ML estimates (not calculations)

ML-r2SCAN run on RaNb3NiN5 (P4_2/mmc, No. 131) finished: average interband dielectric loss factor ε″ over the 800–2500 nm band = 13.5
ML-r2SCAN run on Ca15Hf9Zr6Ru5 (P-3, No. 147) finished: average interband dielectric loss factor ε″ over the 800–2500 nm band = 34.5
ML-r2SCAN+rVV10 run on BaSn2Sb2 (R-3m) finished: average interband dielectric loss factor ε″ over the 800–2500 nm band = 12.0
ML-r2SCAN run on Sr2NiPd3Sb4 (P-4m2, No. 115) finished: average interband dielectric loss factor ε″ over the 800–2500 nm band = 31.7
ML-r2SCAN run on BaNiAs2 (Cmcm) finished: average interband dielectric loss factor ε″ over the 800–2500 nm band = 27.0
ML-r2SCAN run on Nb6As2N (C2/m, No. 12) finished: average interband dielectric loss factor ε″ over the 800–2500 nm band = 44.6
ML-r2SCAN run on HfTi2AuAs (P4/mmm, No. 123) finished: average interband dielectric loss factor ε″ over the 800–2500 nm band = 34.4
ML-r2SCAN run on Sr2ZnTcO6 (Fm-3m, No. 225) finished: average interband dielectric loss factor ε″ over the 800–2500 nm band = 1.4
ML-r2SCAN run on MnNbNi (Fmmm, No. 69) finished: average interband dielectric loss factor ε″ over the 800–2500 nm band = 55.1
ML-r2SCAN run on Ti2N2S (P-3m1) finished: average interband dielectric loss factor ε″ over the 800–2500 nm band = 3.4
ML-r2SCAN run on ThPdZn2 (Pmmn) finished: average interband dielectric loss factor ε″ over the 800–2500 nm band = 37.9
ML-r2SCAN run on Hf3Ti8Nb21Al32 (C2/m, No. 12) finished: average interband dielectric loss factor ε″ over the 800–2500 nm band = 46.8
ML-r2SCAN run on Zn5Pt (Cmmm, No. 65) finished: average interband dielectric loss factor ε″ over the 800–2500 nm band = 34.2
ML-r2SCAN run on Co7Pd (Fm-3m, No. 225) finished: average interband dielectric loss factor ε″ over the 800–2500 nm band = 40.7
ML-r2SCAN run on Ca4RhZn (P4/mmm) finished: average interband dielectric loss factor ε″ over the 800–2500 nm band = 30.5
ML-r2SCAN run on ScAu3 (Pmmn, No. 59) finished: average interband dielectric loss factor ε″ over the 800–2500 nm band = 32.0